Machine-learning estimates, not calculations

ML-predicted r2SCAN+rVV10 gives the Pm-3m HoTl(100)/Im-3m V(100) interface a work per unit area to separate the interface into two free surfaces of 3.2 J/m^2. ML-predicted r2SCAN+rVV10 predicts that the Fm-3m AcH₂(111)/P2₁/m Nb₂Se₃(10-1) interface has a work per unit area to separate the interface into two free surfaces of 1.3 J/m^2. ML-predicted r2SCAN+rVV10 gives I4/mmm WSi2(001) on P42/mmc PtS(110) (remark: this method failed a lab check: work of separation) a work per unit area to separate the interface into two free surfaces of 2.9 J/m^2. ML-predicted r2SCAN+rVV10 predicts that the Pm-3m LaPd₃(110)/R-3c GaF₃(10-14) interface (remark: this method failed a lab check: work of separation) has a work per unit area to separate the interface into two free surfaces of 1.9 J/m^2. ML-predicted r2SCAN+rVV10 predicts that the Cmc2₁ MoP₂(111)/Fm-3m HoS(100) interface has a work per unit area to separate the interface into two free surfaces of 1.6 J/m^2. ML-predicted r2SCAN+rVV10 gives the Pm-3m NbIr₃(111)/F-43m ZnS(110) interface (remark: this method failed a lab check: work of separation) a work per unit area to separate the interface into two free surfaces of 1.8 J/m^2. ML-predicted r2SCAN+rVV10 gives the Pnma BaBr₂(001)/P6₃/mmc GaSe(0001) interface a work per unit area to separate the interface into two free surfaces of 0.2 J/m^2. ML-predicted r2SCAN+rVV10 predicts that the I4/m Ba₂CaWO₆(110)/C2/m AlNbO₄(001) interface has a work per unit area to separate the interface into two free surfaces of 1.1 J/m^2. ML-predicted r2SCAN+rVV10 predicts that the I-42d CuInS₂(101)/I4₁/a CaZnF₄(112) interface has a work per unit area to separate the interface into two free surfaces of 0.7 J/m^2. ML-predicted r2SCAN+rVV10 predicts that the Fd-3m TiW(111) [bcc (111)]/Fm-3m Au(111) interface has a work per unit area to separate the interface into two free surfaces of 3.9 J/m^2. ML-predicted r2SCAN+rVV10 predicts that the P6₃mc CuI(10-10)/I4₁/amd LuVO₄(100) interface has a work per unit area to separate the interface into two free surfaces of 0.2 J/m^2. ML-predicted r2SCAN+rVV10 gives the Fd-3m LaNi₂(111)/I-4 Ni₃P(110) interface a work per unit area to separate the interface into two free surfaces of 2.7 J/m^2. ML-predicted r2SCAN+rVV10 predicts that the Pm-3m PrHg(110)/I-42d ZnGeAs₂(110) interface (remark: this method failed a lab check: work of separation) has a work per unit area to separate the interface into two free surfaces of 1.8 J/m^2. ML-predicted r2SCAN+rVV10 gives the Pm-3m ThTe(110)/Pm-3m KZnF₃(110) interface (remark: this method failed a lab check: work of separation) a work per unit area to separate the interface into two free surfaces of 1.3 J/m^2. ML-predicted r2SCAN+rVV10 predicts that Fm-3m Au(111) on Pnma Ca2SiO4(010) (remark: this method failed a lab check: work of separation) has a work per unit area to separate the interface into two free surfaces of 0.7 J/m^2. ML-predicted r2SCAN+rVV10 gives Fm-3m TiN(100) on Im-3m Li(100) a work per unit area to separate the interface into two free surfaces of 1.5 J/m^2. ML-predicted r2SCAN+rVV10 predicts that P-6m2 TaN(10-11) on Im-3m Na(100) has a work per unit area to separate the interface into two free surfaces of 1.2 J/m^2. ML-predicted r2SCAN+rVV10 predicts that the R-3m Bi(0001)/Im-3m Mo(111) interface has a work per unit area to separate the interface into two free surfaces of 2.1 J/m^2. ML-predicted r2SCAN+rVV10 predicts that the Pbam Ru₅Si₃(110)/R3m BaTiO₃(11-20) interface (remark: this method failed a lab check: work of separation) has a work per unit area to separate the interface into two free surfaces of 1.6 J/m^2. ML-predicted r2SCAN+rVV10 predicts that the Fd-3m ZnAl₂O₄(111)/I4₁/amd LuPO₄(110) interface has a work per unit area to separate the interface into two free surfaces of 1.5 J/m^2. ML-predicted r2SCAN+rVV10 gives the Au(001)/NaF(110) (rock salt structure) interface (remark: this method failed a lab check: a work of adhesion's change between two substrates) a reversible work per unit area to separate the interface into two free surfaces of 0.5 J/m^2. ML-predicted r2SCAN+rVV10 predicts that Fd-3m ZrMo2(110) on Pnma LaFeO3(100) (remark: this method failed a lab check: work of separation) has a work per unit area to separate the interface into two free surfaces of 2.8 J/m^2. ML-predicted r2SCAN+rVV10 predicts that the Cmcm NiB(010)/Cmcm VB(010) interface has a work per unit area to separate the interface into two free surfaces of 6 J/m^2. ML-predicted r2SCAN+rVV10 gives Cmcm CaAg(010) on Fm-3m LaBi(100) a work per unit area to separate the interface into two free surfaces of 0.9 J/m^2.